compound  method  interfacial energy [J m-2]
La5Si3 on a GaN(000-1) substrate  ML-r2SCAN meta-GGA  0.30